compound, symmetry, functional, reflectance (650 nm) [%]
Al6BaRh, "P4/mmm, tetragonal", ML-DFT-r2SCAN, 53.7
MnCoPt2, P4/mmm, ML-DFT-r2SCAN, 58.0